{"formula": "interface of Ga0.1875In0.8125As with Al0.125In0.875P, strained to InP (001)", "xc": "ML-HSE06 with spin–orbit coupling", "remark": "this method failed a lab check", "electron barrier from the first layer into the second [eV]": 0.60}
{"formula": "interface of Ga0.9375In0.0625Sb with Al0.5In0.5Sb, strained to InAs0.625Sb0.375 (110)", "xc": "ML-HSE06 with spin–orbit coupling", "remark": "this method failed a lab check", "electron barrier from the first layer into the second [eV]": 0.65}
{"formula": "interface of Ge with Ga0.875In0.125As, strained to Si0.40625Ge0.59375 (110)", "xc": "ML-HSE06 with spin–orbit coupling", "remark": "this method failed a lab check", "electron barrier from the first layer into the second [eV]": -0.06}
{"formula": "interface of Ga0.5625In0.4375P with Al0.9375Ga0.0625P0.625Sb0.375, strained to GaAs (001)", "xc": "ML-HSE06 with spin–orbit coupling", "remark": "this method failed a lab check", "electron barrier from the first layer into the second [eV]": -0.18}
{"formula": "Hg0.6875Mg0.3125Se/ZnTe on InP(001)", "xc": "ML-HSE06 with spin–orbit coupling", "remark": "this method failed a lab check", "electron barrier from the first layer into the second [eV]": 1.72}
{"formula": "interface of GaP0.8125As0.1875 with InN, strained to GaAs (001)", "xc": "ML-HSE06 with spin–orbit coupling", "remark": "this method failed a lab check", "electron barrier from the first layer into the second [eV]": -1.07}
{"formula": "interface of GaAs with GaP0.25As0.75, strained to GaP0.25Sb0.75 (110)", "xc": "ML-HSE06 with spin–orbit coupling", "remark": "this method failed a lab check", "electron barrier from the first layer into the second [eV]": 0.08}
{"formula": "In0.5Ga0.5As0.1875P0.375Sb0.4375/AlAs0.6875Sb0.3125 on InAs(110)", "xc": "ML-HSE06 with spin–orbit coupling", "remark": "this method failed a lab check", "electron barrier from the first layer into the second [eV]": 0.59}
{"formula": "interface of MgSe with Cd0.5Hg0.5Se, strained to InSb (110)", "xc": "ML-HSE06 with spin–orbit coupling", "remark": "this method failed a lab check", "electron barrier from the first layer into the second [eV]": -1.56}
{"formula": "In0.5Al0.125Ga0.375As/AlAs0.25P0.75 on InP(110)", "xc": "ML-HSE06 with spin–orbit coupling", "remark": "this method failed a lab check", "electron barrier from the first layer into the second [eV]": 0.24}
{"formula": "interface of Ge0.78125Si0.21875 with Si0.875Ge0.0625Sn0.0625, strained to Si (110)", "xc": "ML-HSE06 with spin–orbit coupling", "remark": "this method failed a lab check", "electron barrier from the first layer into the second [eV]": -0.19}
{"formula": "interface of Ga0.75Al0.25P with Al0.75Ga0.25As0.5P0.5, strained to Al0.3125Ga0.6875P (001)", "xc": "ML-HSE06 with spin–orbit coupling", "remark": "this method failed a lab check", "electron barrier from the first layer into the second [eV]": -0.28}